CrPt$_6$Al (P4/mmm) by ML-r2SCAN meta-GGA => intraband plasma frequency 4.37 eV
tetragonal BBeCu2S4 (I-42m) by ML-r2SCAN meta-GGA => intraband plasma frequency 2.44 eV